Estimated by a model fitted to DFT

Within estimated r²SCAN+rVV10, P4/mmm Ca3BN3(110) on R3m KBrO3(11-20) is found to have a separation work of 0.84 J m-2. Within estimated r²SCAN+rVV10, a film of hexagonal PtSb(10-11) on cubic CdTe(100) (remark: this method failed a lab check: work of separation) is found to have a separation work of 0.96 J m-2. a film of cubic Cu(100) on cubic Mo<sub>3</sub>Si(100) was studied in estimated r²SCAN+rVV10, where its separation work equals 3.88 J m-2. Within estimated r²SCAN+rVV10, a film of hexagonal NiAs(10-11) on cubic GaSb(110) (remark: this method failed a lab check: work of separation) is found to have a separation work of 1.25 J m-2. Mg(0001)/MnP-structured PtSi(210) was studied in estimated r²SCAN+rVV10 (remark: this method has passed no lab check, and failed one on pairs that react), where its ideal work of separation (W<sub>sep</sub>) equals 2.23 J m-2. Within estimated r²SCAN+rVV10, CuZn(110) on V2C(111) (ζ-Fe2N structure) (remark: this method has passed no lab check, and failed one on pairs that react) is found to have an ideal work of separation (W<sub>sep</sub>) of 3.07 J m-2. Within estimated r²SCAN+rVV10, a film of tetragonal CoPt(101) on tetragonal Y<sub>2</sub>BiO<sub>2</sub>(101) is found to have a separation work of 1.66 J m-2. Within estimated r²SCAN+rVV10, a film of monoclinic Nb<sub>6</sub>C<sub>5</sub>(11-1) on orthorhombic W<sub>2</sub>C(111) is found to have a separation work of 4.61 J m-2.